Machine-learning estimates for real and hypothetical materials (not simulated directly):

Q: What does ML-rev-vdW-DF2 give for Sb₃AsF₁₂ (P2₁)?
A: The enthalpy of formation is -2.3 eV atom⁻¹.

Task: estimate the ML-GGA-PBEsol result for the (1 0 0) surface plane of Nb₃Co₅B₂ (niobium cobalt boride) (P4bm).
Answer: workfunction 4.4 eV